Estimates for ideal, clean interfaces

When a film of CrB4(100) on Co2Si(100) is calculated with ML-estimated r2SCAN+rVV10, the ideal work of separation is 5.81 J m⁻².
When a film of Rh(111) on Ge2ON2(010) is calculated with ML-estimated r2SCAN+rVV10 (remark: this method failed a lab check: work of separation), the ideal work of separation is 2.47 J m⁻².
We ran ML-estimated r2SCAN+rVV10 on P2/c GdTaO4(010) on I-42d CaGeN2(110) and found that its ideal work of separation is 1.56 J m⁻².
We ran ML-estimated r2SCAN+rVV10 on the LiAlO2(100)–Al(001) interface (remark: this method failed a lab check: a work of adhesion's change between two substrates) and found that its ideal work of separation is 0.37 J m⁻².